Machine-learning estimates, not calculations

{"formula": "monoclinic HfO2", "sg": "P21/c", "case": "yttrium on the hafnium site paired with interstitial nickel", "xc": "ML-predicted HSE06", "E_B (neutral) [eV]": 3.3}
{"formula": "3C-SiC", "case": "Sc on the C sublattice as a nearest neighbour of the Cl-on-C substitution", "xc": "ML-predicted HSE06", "binding energy evaluated at the conduction band's bottom [eV]": 0.9}
{"formula": "θ-Al2O3", "case": "nearest-neighbor pair of tellurium replacing an oxygen atom and substitutional scandium on the aluminum sublattice", "xc": "ML-predicted HSE06", "remark": "shallow levels aren't counted", "ε(+4/+3) above the valence band maximum [eV]": 0.36}
{"formula": "monoclinic ZrO2", "case": "In on Zr's site next to interstitial N", "xc": "estimated HSE06", "remark": "shallow levels aren't counted", "+1/0 level relative to the VBM [eV]": 2.29}